Estimates, from a fitted model

Columns: ML-estimated modulus of compression [GPa]; ML-estimated Young modulus [GPa]; ML-estimated formation enthalpy [eV atom⁻¹]; ML-estimated indentation hardness [GPa]; ML-estimated thermal conductivity κ [W/(m K)]
Ba2CaCuC2O8 is 71 79 -2.4 4.83 1.95
potassium thioantimonite is 17.5 23.2 -1.1 0.74 1.06
Ce2ZnGa2 is 62 92 -0.59 4.14 2.47
NaTi(SO3)2 is 36.4 58 -2.0 3.87 2.17
FeSbS3 is 38.4 51 -0.41 1.66 2.09
Nb3C is 218 246 -0.41 9.4 21.9
Ca(OH)Br·4H2O is 31.9 35.4 -1.4 0.91 1.48
Ti2Zn0.06Ga0.94N is 186 264 -1.2 3.52 22.8
Cs4SnBr6 is 10.6 14.4 -1.7 0.464 0.293
Ti0.98Al0.02PO4 is 75 154 -2.9 9.1 4.12
Ir0.25Cd0.75O2 is 125 104 -0.8 5.2 3.72
Ba4Br6O19 is 29.9 37.3 -1.0 1.58 1.34
CaFe2 is 78 92 0.06 4.13 15.1
PdB6 is 207 306 -0.13 24.2 38.5
CoP2Se4 is 28.0 40.4 -0.23 2.09 3.99
Zn0.85Mn0.15Se is 62 67 -0.9 1.61 4.11